Estimates, from a fitted model

For each compound: ML-estimated lattice constant c [Å]; ML-estimated Hill shear modulus [GPa]; ML-estimated volume per atom [Å³ per atom]; ML-estimated thermal conductivity κ [W/(m K)]; ML-estimated melting temperature T_m [K]
LaZrNO5 (space group P31) is 7.99 41 13.4 2.1 1698
SrNiPd4 (space group P6/mmm) is 4.493 50 17.5 37 1624
SrNi2Sb2 (space group P4/nmm) is 9.66 27 21 20 1445
Ni3Ca2Ta4O15 (space group P-3m1) is 10.44 80 11.5 2.7 2020
BeSiF6 (space group R-3) is 13.35 33 11.1 6.3 661
KBrF (space group I4/mmm) is 15.02 9 24 1.0 567
SmZn2As2 (space group P-3m1) is 6.64 41 21 2.8 1544
Gd2YO2 (space group I4/mmm) is 12.27 49 19.0 5.1 2132
BaIr4In2Ge4 (space group I-42m) is 9.23 62 19.5 2.8 1634
BaFeI5 (space group I4) is 8.94 6.9 41 0.52 769
TbGe2Os2 (space group I4/mmm) is 9.96 62 17.6 14 2135
Ca4OF6 (space group P42/nmc) is 8.00 44 13.5 3.9 1692
GdInV2O8 (space group I41/amd) is 6.71 43 13.5 5.1 1708
BaVAgF (space group P4/nmm) is 11.44 23 21 2.2 1197
MgCu2WO12 (space group P-31m) is 8.56 19 15.3 3.0 736
MnSi2AgF (space group I4/mmm) is 13.36 46 15.0 7.2 1079
PrHgPd (space group P-62m) is 3.372 25 23 12 1291
Rb2TiCu2Te4 (space group P42/mcm) is 14.06 13 30 0.9 1162
SmCuO (space group P-62m) is 6.44 45 16.3 13 1748
MnIr3 (space group I4/mmm) is 5.89 170 13.9 42 2283
Ba3PbCo2O9 (space group P63/mmc) is 13.41 41 14.3 1.4 1446
SrZn0.85Fe0.15PF (space group P4/nmm) is 13.02 38 18.2 2.3 1426
NaBa2F6 (space group P42nm) is 8.06 20 16.1 1.7 1034
potassium gallium sulfate (space group P321) is 10.26 25 13.1 2.6 981